| Formula | Space group | System | Functional | Mean of the two principal surface stresses (tension positive) [N/m] |
|---|---|---|---|---|
| Ba3GaN3 | P63/m | (10-10) facet | ML-r2SCAN meta-GGA | 0.8 |